Machine-learning estimates, not calculations

film of Pnma Sb2S3(101) on Pm-3m KMgF3(100) by estimated r2SCAN+rVV10 -> work of separation 0.3 J/m²
film of Pm-3m YZn(100) on Pm-3m RuAl(111) by estimated r2SCAN+rVV10 -> work of separation 4.49 J/m²